Estimates for ideal, clean interfaces

{"compound": "P4_2/mnm ZnF2(101) on a R-3 NaBiO3(0001) substrate", "method": "surrogate r²SCAN+rVV10", "work of separation [J m⁻²]": 0.44}